# A fitted model's guesses for possibly hypothetical materials (not first-principles results)

The (1 1 3) face of tetragonal ThSc7N8 [P4/mmm, no. 123] was studied in ML-GGA-PBEsol, where its workfunction equals 2.2 eV.

amorphous Al76Ti13Si11 oxide was studied in ML-r2SCAN+rVV10 (remark: a learned potential made the glass), where its formation energy equals -3.2 eV per atom.

Within ML-r²SCAN, the ZnSe (001)/PdIn interface is found to have an interface energy E_int of 0.8 J m-2.

monoclinic C9H17NO4 [P21, no. 4] was studied in ML-r2SCAN and r2SCAN+rVV10, where its ε_∞ equals 2.4.